Surrogate-model predictions

Task: estimate the ML-r²SCAN+rVV10 result for orthorhombic TiSi(001) on top of β-Ta$_{2}$N(11$\bar{2}$$\bar{1}$).
Answer: work of separation 3.4 J/m²

Task: estimate the ML-r²SCAN+rVV10 result for P63/mmc Tm(0001) on P42/nmc Nb4O5(101).
Answer: work of separation 3.4 J/m²